Estimated by a model fitted to DFT

With ML-predicted r²SCAN+rVV10, we obtain for a Co (0001) coating on CeO2 (110) (remark: this method failed a lab check: a work of adhesion's change between two substrates) a work of separation (WoS) of 1.61 J m-2.

Calculations on Im-3m Ta (100) on Fm-3m SnTe (110) with ML-predicted r²SCAN+rVV10 (remark: this method failed a lab check: work of separation) yield a work of interfacial separation of 2.32 J m-2.

Calculations on Fm-3m TiN(100) on Fm-3m SrTe(100) with ML-predicted r²SCAN+rVV10 (remark: this method failed a lab check: work of separation) yield a work of interfacial separation of 0.5 J m-2.

With ML-predicted r²SCAN+rVV10, we obtain for Fm-3m HgF2(110) on P2/c ZnWO4(010) a work of interfacial separation of 0.7 J m-2.

Calculations on P6_422 TaSi2 (10-11) on P6_3/mmc NiSb (0001) with ML-predicted r²SCAN+rVV10 yield a work of interfacial separation of 3.5 J m-2.

With ML-predicted r²SCAN+rVV10, we obtain for P-31m Ta2N (0001) on P6/mmm AlB2 (0001) a work of interfacial separation of 7.2 J m-2.

With ML-predicted r²SCAN+rVV10, we obtain for Pnna BiNbO4(010) on F-43m ZnSe(110) a work of interfacial separation of 0.44 J m-2.

With ML-predicted r²SCAN+rVV10, we obtain for Im-3m Fe (110) on I4/mmm Y2BiO2 (103) a work of interfacial separation of 2.21 J m-2.

Calculations on Fm-3m Th (100) on R-3c Ga2O3 (0001) with ML-predicted r²SCAN+rVV10 (remark: this method failed a lab check: work of separation) yield a work of interfacial separation of 2.54 J m-2.

Calculations on Fm-3m Rh (111) on R-3m KLaS2 (10-14) with ML-predicted r²SCAN+rVV10 (remark: this method failed a lab check: work of separation) yield a work of interfacial separation of 1.51 J m-2.

Calculations on Pm-3m PrCd (110) on P6_422 TaSi2 (10-10) with ML-predicted r²SCAN+rVV10 yield a work of interfacial separation of 2.69 J m-2.

Calculations on Im-3m Nb(110) on Fm-3m SnTe(111) with ML-predicted r²SCAN+rVV10 (remark: this method failed a lab check: work of separation) yield a work of interfacial separation of 2.48 J m-2.

Calculations on a Zr (0001) coating on α-cristobalite-structured SiO2 (001) with ML-predicted r²SCAN+rVV10 (remark: this method failed a lab check: a work of adhesion's change between two substrates) yield a work of separation (WoS) of 3.17 J m-2.

With ML-predicted r²SCAN+rVV10, we obtain for P6_3/mmc V2AlC (0001) on Fm-3m Al (100) a work of interfacial separation of 4.29 J m-2.

Calculations on Fm-3m Ca (110) on Cmcm Sr3Sn2O7 (100) with ML-predicted r²SCAN+rVV10 (remark: this method failed a lab check: work of separation) yield a work of interfacial separation of 1.06 J m-2.

Calculations on Cmmm Ta5B6(010) on Pnma Sr2Ge(100) with ML-predicted r²SCAN+rVV10 (remark: this method failed a lab check: work of separation) yield a work of interfacial separation of 1.72 J m-2.